| compound | symmetry | functional | predicted rate of change of the minimum vertical gap with the natural logarithm of volume [eV] |
|---|---|---|---|
| GeOF2 | Pnna, No. 52 | ML-r²SCAN+rVV10 | 1.78 |
| Pb3V2O8 | C2/m, No. 12 | ML-r2SCAN | 1.83 |
| NaAgO | I4/mmm, No. 139 | ML-r2SCAN | -1.22 |
| Rb2KAlP2 | Ibam | ML-r²SCAN+rVV10 | -4.25 |
| CuTcPdOF8 | C2/c | ML-r2SCAN | 0.05 |
| CdBeSe2 | P-4m2 | ML-r2SCAN | -3.25 |
| C8H7LaS9 | P-1, No. 2 | ML-r²SCAN+rVV10 | 0.79 |
| Mg3MnS4 | P2/c, No. 13 | ML-r2SCAN | 2.68 |
| C14H12FeN8S2 | P-1 | ML-r²SCAN+rVV10 | 0.01 |
| SrSbP | C2, No. 5 | ML-r2SCAN | 0.77 |
| Ca3As4 | Fdd2, No. 43 | ML-r²SCAN+rVV10 | 1.43 |
| ZrMn4O5 | C2/m, No. 12 | ML-r²SCAN+U | -1.10 |
| Rb2CuCo(CN)6 | I4/mmm, No. 139 | ML-r2SCAN | -0.30 |
| ZnMoO4 | P2/c, No. 13 | ML-r2SCAN | 0.49 |
| C23H27ClPt4 | P1 | ML-r²SCAN+rVV10 | 0.84 |
| ordered GeTe0.75S0.25 | R3m, No. 160 | ML-r²SCAN+rVV10 | 2.45 |
| BeZr4(AsO4)6 | R-3 | ML-r2SCAN | -2.07 |
| V3(As2O7)2 | P-1, No. 2 | ML-r²SCAN+U | 0.72 |
| RaCa2PtO5 | Immm, No. 71 | ML-r2SCAN | -2.63 |
| Cs2SnI2Cl2 | I4/mmm, No. 139 | ML-r²SCAN+rVV10 | 2.76 |
| Ca2InSbO6 | C2/m, No. 12 | ML-r2SCAN | -9.46 |
| Cs4GeTe3MoO15 | P1, No. 1 | ML-r²SCAN+U | -0.26 |
| CaSrMgSe3 | Pnma, No. 62 | ML-r²SCAN+rVV10 | 1.76 |
| ThZrF8 | P-1, No. 2 | ML-r2SCAN | -1.86 |